## Te56Ge26Sn18 glass
ML-r²SCAN+rVV10 results
remark: a learned potential made the glass
formation energy: 0.0 eV/atom

## La2O3-TeO2 glass (48.1 mol% La2O3, balance TeO2)
ML-r²SCAN+rVV10 results
remark: a learned potential made the glass
formation energy: -2.8 eV/atom

## Fe74B11Y8Ni7 glass
ML-r2SCAN results
remark: a learned potential made the glass
formation energy: 0.1 eV/atom

## amorphous Sb38Si37Se17Ag8
ML-r²SCAN+rVV10 results
remark: a learned potential made the glass
formation energy: 0.1 eV/atom

## amorphous Ir54Y27Al19 oxynitride with 22% N
ML-r²SCAN+rVV10 results
remark: a learned potential made the glass
formation energy: -2.2 eV/atom

## B0.64C0.11N0.16H0.09 glass (2.726 g/cc)
ML-r²SCAN+rVV10 results
remark: a learned potential made the glass
formation energy: -0.1 eV/atom

## Se97Al3 glass
ML-r²SCAN+rVV10 results
remark: a learned potential made the glass
formation energy: 0.0 eV/atom

## Ga2O3-In2O3-ZnO-SnO2 glass (18.6 mol% ZnO, 15.3 mol% In2O3 and 11.9 mol% SnO2, balance Ga2O3)
ML-r²SCAN+rVV10 results
remark: a learned potential made the glass
formation energy: -1.9 eV/atom

## amorphous Al58Si28Mo14 oxynitride with 16% N
ML-r²SCAN+rVV10 results
remark: a learned potential made the glass
formation energy: -2.7 eV/atom

## Co47Ta28B25 glass
ML-r2SCAN results
remark: a learned potential made the glass
formation energy: -0.1 eV/atom

## Al2O3-HfO2-TeO2 glass (22 mol% HfO2 and 8.5 mol% TeO2, balance Al2O3)
ML-r²SCAN+rVV10 results
remark: a learned potential made the glass
formation energy: -3.2 eV/atom

## Te63P20Ge17 glass
ML-r²SCAN+rVV10 results
remark: a learned potential made the glass
formation energy: 0.1 eV/atom